Estimates for ideal, clean interfaces

1. FePt(101)/FeP₂(010) stack: ML-predicted r²SCAN+rVV10 (remark: this method failed a lab check: work of separation) ideal work of separation (W_sep) 3.05 J/m^2
2. Im-3m W(100) on Cmcm TaB(001): ML-predicted r²SCAN+rVV10 ideal work of separation (W_sep) 6.12 J/m^2
3. TaO₂(101)/FeP₂(001) stack: ML-predicted r²SCAN+rVV10 (remark: this method failed a lab check: work of separation) ideal work of separation (W_sep) 2.76 J/m^2
4. IrGe(001)/SrF₂(111) stack: ML-predicted r²SCAN+rVV10 (remark: this method failed a lab check: work of separation) ideal work of separation (W_sep) 0.54 J/m^2
5. Hf₂Si(211)/Ag₃Sn(100) stack: ML-predicted r²SCAN+rVV10 ideal work of separation (W_sep) 2.47 J/m^2
6. CoAl(110) on B-ended HfB2(0001) (aluminium diboride structure): ML-predicted r²SCAN+rVV10 (remark: this method has passed no lab check, and failed one on pairs that react) separation work 4.53 J/m^2
7. Pm-3m Cu3Au(100) on Pm-3m TmMg(100): ML-predicted r²SCAN+rVV10 ideal work of separation (W_sep) 3.31 J/m^2
8. NdTe(100)/cubic PbTiO₃(100) stack: ML-predicted r²SCAN+rVV10 (remark: this method failed a lab check: work of separation) ideal work of separation (W_sep) 1.31 J/m^2